Within ML-r²SCAN, Zr14Al3Co3C13 (space group I4/mmm) is found to have a Poisson ratio of 0.21. Within ML-r²SCAN, LaRhCoP2 (space group P3221) is found to have a Poisson ratio of 0.29. BaZr(PO4)2 (space group P-3) was studied in ML-r²SCAN, where its Poisson ratio equals 0.15. Within ML-r²SCAN, Sc2InGa2 (space group Cmmm) is found to have a Poisson ratio of 0.23. La2FeSn (space group Amm2) was studied in ML-r²SCAN, where its Poisson ratio equals 0.29. La4ZnAl (space group P4/mmm) was studied in ML-r²SCAN, where its Poisson ratio equals 0.24. HfMn2 (space group Fd-3m) was studied in ML-r²SCAN, where its Poisson ratio equals 0.13. Ti5CrCu4 (space group P4/mmm) was studied in ML-r²SCAN, where its Poisson ratio equals 0.34. Within ML-r²SCAN, Pt2Ge5 (space group Pmma) is found to have a Poisson ratio of 0.29. Within ML-r²SCAN, Y4SiC2 (space group Fmm2) is found to have a Poisson ratio of 0.25. Within ML-r²SCAN, Pt8GeSi2 (space group C2/m) is found to have a Poisson ratio of 0.39. PtTi2O6 (space group P21/c) was studied in ML-r²SCAN, where its Poisson ratio equals 0.30.